Surrogate-model predictions

R-3c AlF3(01-12) covered by Cmcm BaPdS2(110) by surrogate r²SCAN+rVV10 => work of separation 0.33 J/m²
Fm-3m ScS(100) on I41/a CaMoO4(101) by surrogate r²SCAN+rVV10 (remark: this method failed a lab check: work of separation) => work of separation 0.83 J/m²
Pm-3m FeNi3(100) covered by Fd-3m MgCu2(100) by surrogate r²SCAN+rVV10 => work of separation 3.69 J/m²
R-3m As(0001) on Cmcm ZrSi(010) by surrogate r²SCAN+rVV10 => work of separation 0.75 J/m²
Re(0001)/Pd2Si(11−21) interface by surrogate r²SCAN+rVV10 (remark: this method has passed no lab check, and failed one on pairs that react) => work of separation 4.16 J/m²
P63/mmc PtSn(10-10) on I-42d AgAlSe2(110) by surrogate r²SCAN+rVV10 (remark: this method failed a lab check: work of separation) => work of separation 1.18 J/m²
Pnma NdScO3(001) covered by Fm-3m Ag(110) by surrogate r²SCAN+rVV10 (remark: this method failed a lab check: work of separation) => work of separation 1.11 J/m²
I-42d CuInSe2(103) covered by Pm-3m BaSnO3(110) by surrogate r²SCAN+rVV10 => work of separation 1 J/m²
P-43m Cu3VS4(100) covered by Fm-3m Ir2P(100) by surrogate r²SCAN+rVV10 (remark: this method failed a lab check: work of separation) => work of separation 1.7 J/m²
P-3m1 CaMg2N2(10-11) covered by I-42d CuInS2(101) by surrogate r²SCAN+rVV10 => work of separation 0.87 J/m²
I-4 Cu2ZnSnS4(100) covered by Cm AlGa3N4(010) [wurtzite (11-20)] by surrogate r²SCAN+rVV10 => work of separation 1.08 J/m²
P42/nmc HfO2(101) on Pm-3m Ca3SnO(100) by surrogate r²SCAN+rVV10 => work of separation 1.2 J/m²
Ce(111)/W5Si3(101) interface by surrogate r²SCAN+rVV10 (remark: this method has passed no lab check, and failed one on pairs that react) => work of separation 3.39 J/m²
P-3m1 Er2O2Se(0001) covered by Cmce Ga(100) by surrogate r²SCAN+rVV10 (remark: this method failed a lab check: work of separation) => work of separation 0.82 J/m²
P63/mmc InSe(0001) covered by Fd-3m Bi2Ru2O7(111) by surrogate r²SCAN+rVV10 (remark: this method failed a lab check: work of separation) => work of separation 0.42 J/m²
P4/nmm LaCuOSe(100) covered by P63/mmc Mg(10-11) by surrogate r²SCAN+rVV10 (remark: this method failed a lab check: work of separation) => work of separation 0.99 J/m²
R-3m Bi(01-12) covered by P6/mmm YB2(10-11) by surrogate r²SCAN+rVV10 => work of separation 1.72 J/m²
P4/nmm CuMnAs(001) on I4/mmm Tb2O2Te(101) by surrogate r²SCAN+rVV10 (remark: this method failed a lab check: work of separation) => work of separation 1.4 J/m²
P-6m2 LiPd(0001) on Fm-3m Co(100) by surrogate r²SCAN+rVV10 => work of separation 3.19 J/m²
Cmcm YGe3(010) covered by P4/mmm MnIr(110) by surrogate r²SCAN+rVV10 => work of separation 3.65 J/m²
Pnma TaVO5(101) covered by R-3m Sb2Te2Se(0001) by surrogate r²SCAN+rVV10 => work of separation 0.22 J/m²
Cmcm ScGe(111) covered by I4/mcm Zr2Ni(110) by surrogate r²SCAN+rVV10 => work of separation 2.63 J/m²
Fm-3m Ag(100) covered by Pm-3m ScAl3(100) by surrogate r²SCAN+rVV10 => work of separation 2.62 J/m²
P63/mcm Zr5Al3C(10-11) covered by P6/mmm YB2(10-10) by surrogate r²SCAN+rVV10 => work of separation 4.64 J/m²
Cmcm V2B3(111) covered by I4/mcm Co2B(211) by surrogate r²SCAN+rVV10 => work of separation 4.48 J/m²
Cmmm Ta5B6(010) covered by I41md NbAs(103) by surrogate r²SCAN+rVV10 => work of separation 2.86 J/m²
Pnnm CrB4(001) on P42/mnm ZnSb2O6(101) by surrogate r²SCAN+rVV10 (remark: this method failed a lab check: work of separation) => work of separation 2.48 J/m²
Fm-3m ThN(100) covered by Cmcm HfGe2(010) by surrogate r²SCAN+rVV10 => work of separation 3.25 J/m²
C2/c ZnSiO3(100) on R-3c PrAlO3(0001) by surrogate r²SCAN+rVV10 => work of separation 1.84 J/m²
I4/mmm Ca4P2O(001) on R-3 ScCl3(0001) by surrogate r²SCAN+rVV10 => work of separation 0.24 J/m²
I-42m Cu2CdGeTe4(103) covered by P63/mmc Zr(0001) by surrogate r²SCAN+rVV10 (remark: this method failed a lab check: work of separation) => work of separation 2.64 J/m²
Pnma Ca3AsN(100) covered by Pm-3m NbRh3(110) by surrogate r²SCAN+rVV10 (remark: this method failed a lab check: work of separation) => work of separation 2.39 J/m²